Estimates, from a fitted model

Example 2.3. Cs2LiGdCl6 [Fm-3m] has an ML-estimated energy of formation of -2.51 eV/atom.
Example 2.3. ZnHgSnS4 has an ML-estimated band gap of 2.50 electron volts.
Example 2.3. Zr0.89Ti0.11S3 has an ML-estimated band gap of 2.02 electron volts.
Example 2.3. EuN3Na6O9 has an ML-estimated band gap of 2.89 electron volts.